Neural-network predictions for possibly hypothetical materials

At the ML-r²SCAN+rVV10 level, a-Si–As–Te–S (17 at.% Si, 30 at.% As, 11 at.% Te and 42 at.% S) (remark: a learned potential made the glass) shows a formation energy of -0.27 eV/atom.

At the ML-r2SCAN level, the (0001) surface of C8Rh2Ta9 (R-3m) shows an adsorption energy of F by r2SCAN of -0.29 eV.

At the ML-r2SCAN level, the (10-17) surface of NdMgAlGeTe2 (R-3m) (remark: 4f levels left out) shows an ionization energy of 4.48 eV.

According to ML-HSE06, NaLi2Sb3N6 (P3m1) has an estimated band gap of 2.50 eV.

At the ML-r²SCAN+U+rVV10 level, RbSnVS6 (P312) shows a mean electron mass of 2.19 m_e.

At the ML-r2SCAN level, NiPtTa (C2/m) shows an energy of formation of -0.56 eV/atom.

According to ML-r2SCAN, InKMo2O8 (Pnma) has a mean linear thermal expansion at 300 K of 14.5 ppm/K.

At the ML-r2SCAN level, a-Si0.63Sc0.37Ox (remark: a learned potential made the glass) shows a formation energy of -3.16 eV/atom.

According to ML-HSE06, lead on the bismuth site in BiLaO4 (C2/c) (remark: further charges may be stable) has a transition level above valence band (0/-1) of 1.11 eV.

At the ML-r2SCAN level, N6Si2Sr4Zn (Fddd) shows a mean electron mass of 0.41 m_e.

According to ML-r2SCAN, La2O2Se (P63/mmc) has an electronic permittivity of 5.25.

At the ML-r2SCAN level, MgGdON (P42/m) shows a shear modulus of 61 GPa.

According to ML-r²SCAN+rVV10, a-Ti0.62Nb0.23La0.15Ox (remark: a learned potential made the glass) has a Young's modulus of 104 GPa.

At the ML model of a dielectric-dependent hybrid + SOC level, Ba0.5Pb0.5Zr0.5Sn0.5O3/NaNb0.75Sb0.25O3, strained to LaGa0.5Sc0.5O3 (001) (remark: this method failed a lab check) shows a hole barrier from the first layer into the second of 0.55 eV.

At the ML-r²SCAN with HSE06's shift level, a-Al-Hf-Si-O-N (cation ratio Al:Hf:Si = 56:30:14, N/(N+O) = 0.5) (remark: a learned potential made the glass; this method failed a lab check) shows an estimated Tauc gap of 4.01 eV.

At the ML-r2SCAN level, Tl2InTaS5 (I4/m) shows an energy of formation of -0.79 eV/atom.

At the ML-r²SCAN+rVV10 level, Sr2Be3SbP7 (P21/m) shows a hole mass of 0.48 m_e.

According to ML-r²SCAN+rVV10, monoclinic MgV2O6(10-1) grown on cubic BaS(100), lattice match 2 (remark: this method failed a lab check) has a work of separation of 0.47 J/m².

According to ML-r2SCAN, FeH8Na6 (Fm-3m) has a mean electron mass of 0.78 m_e.

According to ML-r2SCAN, Cu2Pd2Pt3 (P-3) has a plasma frequency of 3.93 eV.

According to ML-r²SCAN+rVV10, the interface between Ru(0001) and Ta-ended ε-Fe2N-type Ta2N(10−11) (remark: this method failed a lab check) has a work of separation of 5.32 J/m².

According to ML-r2SCAN, InLiSSe (Cc) has an electronic permittivity by r2SCAN of 5.02.

According to ML-r²SCAN+U+rVV10, B2Nb2O13P2 (Fmm2) has a static permittivity of 9.5.

At the ML-r²SCAN+rVV10 with HSE06 band edges level, the interface between Tl(0001) and andalusite-type Al2SiO5(101) shows an electron barrier of 2.28 eV.